Output of a DFT surrogate for known or invented materials:

| Crystal | Symmetry | Method | CIELAB lightness L* |
|---|---|---|---|
| ScIr<sub>2</sub>Ga<sub>3</sub> | Cmcm | ML-r2SCAN meta-GGA | 76.1 |